crystal, method, remark, work of separation [J/m²]
Tb2O2Te(101)/GaAs(111)B, ML-r2SCAN+rVV10, this method failed a lab check, 1.12
Sn(110)/TiSi(210), ML-r2SCAN+rVV10, this method failed a lab check, 1.57
"CaH2(100)/hexagonal MoTe2(0001), lattice match 2", ML-r2SCAN+rVV10, this method failed a lab check, 0.33
Fm-3m La(111) on R-3m RbTbS2(0001), ML-r2SCAN+rVV10, this method failed a lab check, 0.17
δ-NbN(100)/hexagonal MoTe2(0001), ML-r2SCAN+rVV10, this method failed a lab check, 0.83
P63/mmc Zr3Al3C5(0001) on Pnma Cd2GeAs4(001), ML-r2SCAN+rVV10, this method failed a lab check, 1.65
WTe2(001)/LaGaO3(001), ML-r2SCAN+rVV10, this method failed a lab check, 0.38
Pt(100)/Ar(100), ML-r2SCAN+rVV10, this method failed a lab check, 0.19